Surrogate-model predictions

compound; method; remark; work of separation W_sep [J/m²]
hexagonal BeO(0001)A on cubic SiC2N4(111); ML-predicted r²SCAN+rVV10; -; 1.19
Fm-3m PmPo(100) on Fm-3m CrN(100); ML-predicted r²SCAN+rVV10; this method failed a lab check: work of separation; 1.32
hexagonal MoP(10-11) on trigonal MgAl2C2(10-11); ML-predicted r²SCAN+rVV10; this method failed a lab check: work of separation; 1.66
hexagonal Sc2O2S(0001) on tetragonal CsAgO(110); ML-predicted r²SCAN+rVV10; -; 0.39